These calculated values have been blurred a little, so none is exact

monoclinic HfO2 (space group P21/c), extra Cu atom between lattice sites directly beside the Ba-on-Hf substitution by approximate HSE06 (remark: the host may rearrange around Ba_Hf(0)) → binding energy of the neutral pair 4.79 eV